Estimated by a model fitted to DFT

{"compound": "α-Al2O3", "space_group": "R-3c, #167", "system": "substitutional nitrogen impurity at the oxygen site complexed with the nickel interstitial", "method": "surrogate HSE06", "remark": "shallow levels aren't counted", "transition level below conduction band (+3/+2) [eV]": 7.46}
{"compound": "zinc-blende AlAs", "system": "substitutional carbon impurity at the arsenic site complexed with the vanadium interstitial", "method": "estimated HSE06", "remark": "shallow levels aren't counted", "transition level below conduction band (+1/0) [eV]": 0.96}
{"compound": "wurtzite AlN", "system": "substitutional boron impurity at the aluminum site complexed with the chromium interstitial", "method": "surrogate HSE06", "remark": "shallow levels aren't counted", "transition level below conduction band (+2/+1) [eV]": 3.4}
{"compound": "3C-GaP", "system": "substitutional lutetium impurity at the gallium site complexed with the chlorine interstitial", "method": "ML-estimated HSE06", "remark": "shallow levels aren't counted", "transition level below conduction band (0/-1) [eV]": 1.11}
{"compound": "ZB GaAs", "system": "gallium-on-arsenic antisite defect complexed with a substitutional iodine impurity at the arsenic site", "method": "surrogate HSE06", "remark": "shallow levels aren't counted", "transition level below conduction band (+2/+1) [eV]": 1.33}